Surrogate-model predictions

compound	symmetry	case	functional	result
α-Al2O3	R-3c	Hf on Al's site next to interstitial Cl	ML-hybrid DFT (HSE06)	binding energy (positive if they attract) (Hf_Al(+1) + Cl_i(+1) → Hf_Al–Cl_i(+2)) 0.04 eV
ferroelectric orthorhombic hafnium dioxide	-	Na_Hf-Sc_Hf pair	estimated hybrid DFT (HSE06)	binding energy (positive if they attract) (Na_Hf(0) + Sc_Hf(-1) → Na_Hf–Sc_Hf(-1)) 0.56 eV
beta-gallia	-	Ge_Ga-P_Ga pair	estimated hybrid DFT (HSE06)	binding energy (positive if they attract) (Ge_Ga(+1) + P_Ga(0) → Ge_Ga–P_Ga(+1)) 0.19 eV
wurtzite gallium(III) nitride	-	F_N-Naᵢ pair	ML-predicted hybrid DFT (HSE06)	binding energy (positive if they attract) (between neutral defects) 0.44 eV
2H-molybdenum(IV) sulfide	-	Cuᵢ-Kᵢ pair	ML-hybrid DFT (HSE06)	binding energy (positive if they attract) (Cu_i(-1) + K_i(+1) → Cu_i–K_i(0)) 0.59 eV
4H-SiC	P63mc	S on C's site next to interstitial Ni	ML-estimated hybrid DFT (HSE06)	binding energy (positive if they attract) (S_C(0) + Ni_i(-1) → S_C–Ni_i(-1)) 0.92 eV
low quartz (silicon dioxide)	-	Cuᵢ-Oᵢ pair	ML-hybrid DFT (HSE06)	binding energy (positive if they attract) (Cu_i(+1) + O_i(0) → Cu_i–O_i(+1)) 1.15 eV
diamond (carbon)	-	complex formed by a carbon self-interstitial and an interstitial vanadium atom	estimated hybrid DFT (HSE06)	binding energy (positive if they attract) (C_i(-1) + vanadium_i(0) → C_i–vanadium_i(-1)) 5.56 eV
diamond cubic Si	Fd-3m	interstitial Cu next to interstitial Na	ML-predicted hybrid DFT (HSE06)	binding energy (positive if they attract) (between neutral defects) 0.37 eV
HfZrO4	Pc	Na on Hf's site next to interstitial Cu, an ordered alloy	ML-estimated hybrid DFT (HSE06)	binding energy (positive if they attract) (Na_Hf(-2) + Cu_i(+2) → Na_Hf–Cu_i(0)) 1.79 eV
wurtzite zinc(II) oxide	-	C_O-In_Zn pair	ML-predicted hybrid DFT (HSE06)	binding energy (positive if they attract) (C_O(+4) + In_Zn(+1) → C_O–In_Zn(+5)) -1.47 eV
zinc-blende SiGe	-	C_Ge-W_Ge pair, compositionally ordered alloy	ML-hybrid DFT (HSE06)	binding energy (positive if they attract) (Fermi level at mid-gap) 0.09 eV
indium gallium zinc oxide (InGaZnO₄)	P2/m, no. 10	K_In-Ti_In pair, compositionally ordered alloy	ML-estimated hybrid DFT (HSE06)	binding energy (positive if they attract) (K_In(0) + Ti_In(+1) → K_In–Ti_In(+1)) 0.45 eV
w-aluminium nitride	-	Ni_Al-V_Al pair	surrogate hybrid DFT (HSE06)	binding energy (positive if they attract) (Ni_Al(-1) + v_Al(-3) → Ni_Al–v_Al(-4)) -1.12 eV
cubic yttrium(III) oxide	-	As_O-Nᵢ pair	ML-hybrid DFT (HSE06)	binding energy (positive if they attract) (As_O(+4) + N_i(+2) → As_O–N_i(+6)) -0.44 eV
bixbyite In2O3	Ia-3	C on In's site next to N on O's site	estimated hybrid DFT (HSE06)	binding energy (positive if they attract) (C_In(+1) + N_O(-1) → C_In–N_O(0)) 1.52 eV